Calculated results with some random noise added

Task: estimate the approximate HSE06 result for H(i)–Sr(Hf) in monoclinic HfO2 (remark: the host may rearrange around Sr_Hf–H_i(+2); a lower state of Sr_Hf–H_i(+2) may be missing; the host may rearrange around Sr_Hf(+2)).
Answer: E_bind (> 0 is attractive) for Fermi level at the host's own trapped hole's level -0.35 eV